Within ML-r2SCAN with HSE06 band edges, IrSn2 on InGaP2(001) (remark: this method failed a lab check) is found to have an electron barrier of 0.96 eV. a La3Se4 contact on Ge(111) was studied in ML-r2SCAN with HSE06 band edges (remark: this method failed a lab check), where its electron barrier equals 0.31 eV. Within ML-r2SCAN with HSE06 band edges, Zr5Pb3 on BP(001) (remark: this method failed a lab check) is found to have an electron barrier of 0.93 eV. Within ML-r2SCAN with HSE06 band edges, a Mo3Si contact on AlGaN2(000-1) (remark: this method failed a lab check) is found to have an electron barrier of 1.54 eV. AuZn on 3C-SiC(110) was studied in ML-r2SCAN with HSE06 band edges (remark: this method failed a lab check), where its electron barrier equals 0.70 eV. a NiSi contact on N-terminated diamond(001) was studied in ML-r2SCAN with HSE06 band edges (remark: this method failed a lab check), where its electron barrier equals 3.14 eV. VPd2 on diamond(110) was studied in ML-r2SCAN with HSE06 band edges (remark: this method failed a lab check), where its electron barrier equals 4.16 eV. Within ML-r2SCAN with HSE06 band edges, a RhSi contact on 4H-SiC(0001) (remark: this method failed a lab check) is found to have an electron barrier of 1.62 eV. a Ni4B3 contact on Si(110), with interfacial Au was studied in ML-r2SCAN with HSE06 band edges (remark: this method failed a lab check), where its electron barrier equals 0.57 eV. Within ML-r2SCAN with HSE06 band edges, a ScIr contact on Ga2AsP(001) (remark: this method failed a lab check) is found to have an electron barrier of 0.81 eV. Within ML-r2SCAN with HSE06 band edges, ErSb on Si(001), with segregated Sn (remark: this method failed a lab check; 4f levels left out) is found to have an electron barrier of 0.31 eV. Within ML-r2SCAN with HSE06 band edges, a Ti3AlC2 contact on GaN(000-1) (remark: this method failed a lab check) is found to have an electron barrier of 0.32 eV.